These calculated values have been blurred a little, so none is exact

Crystal & Space group & System & Theory & Remark & Result \\
\hline
cubic BN & - & S replacing a N atom beside Be replacing a B atom & approximate HSE06 & - & binding energy with the Fermi level at the valence band's top 0.85 eV \\
Hf0.5Zr0.5O2 in hafnia's polar orthorhombic form, with Hf and Zr in alternate (001) planes & - & Si on Hf's site next to a vacancy of O & approximate HSE06 & - & binding energy (positive if they attract) (Fermi level at the host's own trapped hole's level) 0.63 eV \\
monoclinic HfO2 & P21/c & indium replacing a hafnium atom paired with a Sr_Hf substitution & approximate HSE06 & the host may rearrange around In_Hf–Sr_Hf(-1); the host may rearrange around Sr_Hf(0) & fixed-charge binding energy (q = -1) 0.41 eV \\
orthorhombic Si2N2O & - & complex of a N atom occupying an O site and an O_N substitution & approximate HSE06 & - & neutral-state association energy 3.52 eV \\
zircon-type HfSiO4 & - & substitutional F on the O sublattice next to a vacancy on the Hf site & approximate HSE06 & v_Hf(-4) may not be converged & energy gain upon F_O(+1) + v_Hf(-4) → F_O–v_Hf(-3) 2.5 eV \\
4H-SiC & - & Mg on Si's site next to interstitial O & approximate HSE06 & - & neutral binding energy 1.9 eV \\
alpha-quartz SiO2 & P3221 & C at an O site next to an extra, interstitial Na atom & approximate HSE06 & C_O–Na_i(+1) is lower with its parts further apart & complex binding energy for total charge +1 -0.15 eV \\
corundum (Al2O3) & - & C in place of one Al atom paired with substitutional F on the O sublattice & approximate HSE06 & C_Al–F_O(-3) has rearranged away from the named sites; C_Al–F_O can rearrange into a lower defect; the host may rearrange around C_Al(-3) & binding energy (positive if they attract) (C_Al(-3) + F_O(0) → C_Al–F_O(-3)) 5 eV \\
wurtzite GaN & P63mc & C_Ga-In_Ga complex & approximate HSE06 & - & stabilization energy of the pair in C_Ga(+2) + In_Ga(0) → C_Ga–In_Ga(+2) 0.02 eV \\
bulk 2H-WS2 & - & Re at a site normally held by W directly beside the S monovacancy & approximate HSE06 & the donor level of Re_W is probably too deep & charge-conserving binding energy for Re_W(0) + v_S(0) → Re_W–v_S(0) 1.16 eV \\
2H-AlN & - & Li on Al's site next to Zn on Al's site & approximate HSE06 & - & reaction energy gain for Li_Al(-2) + Zn_Al(-1) → Li_Al–Zn_Al(-3) -1.15 eV \\
zinc-blende SiGe & - & nearest-neighbor pair of a F_i interstitial and a missing Ge atom, an ordered alloy & approximate HSE06 & v_Ge–F_i(0) can rearrange into a lower defect; v_Ge–F_i can rearrange into a lower defect; v_Ge(0) can rearrange into a lower defect; F_i can rearrange into a lower defect & binding energy in the neutral charge state 2.81 eV \\